ML-r2SCAN+U+rVV10 predicts that Rb2NiO2 (space group I4/mmm) has a vibrational free energy (1000 K) of -407 meV/atom. ML-r2SCAN+rVV10 predicts that AsCuMnS<sub>4</sub>Sb (space group P-3m1, trigonal) has a vibrational free energy (1000 K) of -390 meV/atom. ML-r2SCAN+rVV10 gives C<sub>12</sub>H<sub>18</sub>N<sub>4</sub>O (space group P-1, triclinic) a vibrational free energy (1000 K) of 44 meV/atom. ML-r2SCAN+U gives AgF<sub>6</sub>U (space group R-3, rhombohedral) a vibrational free energy (1000 K) of -395 meV/atom.